Estimates from a network trained on simulations for real and hypothetical materials:

formula; space group; case; theory; remark; result
cubic copper titanium vanadium selenide Cu6TiVSe8; F-43m, #216; neutral v_{Se} defect, under selenium-rich conditions; ML-r2SCAN+rVV10; -; formation energy 2.91 eV
monolayer PtTe2 supported on Ti2CCl2; -; -; ML-r2SCAN+rVV10 with HSE06 band edges; this method failed a lab check; electron barrier 0.76 eV
monolayer ZrNCl on Ni(100); -; -; ML-r2SCAN+rVV10 with HSE06 band edges; this method failed a lab check; electron barrier 0.06 eV
TiAl3 contact on CdTe(001); -; -; ML-r2SCAN; -; interface energy 0.96 J/m²
cubic intermetallic TiW31; Fm-3m, #225; (Ti_W + W_Ti) defect complex, charge: 0; ML-r2SCAN; -; energy to exchange two nearby atoms -0.19 eV
Ga0.75Al0.25N–Zn0.625Mg0.375O heterointerface, coherently strained to (0001)-oriented Cd0.125Zn0.875O; -; -; ML-HSE06 + SOC; this method failed a lab check; hole barrier from the first layer into the second 0.21 eV
Cu2MgSiSeS3; Cm; (010) surface; ML-r2SCAN; -; ionization energy 5.41 eV
C15H14N2O2; Pc; (11-3) surface; ML-r2SCAN; -; surface energy 0.09 J/m²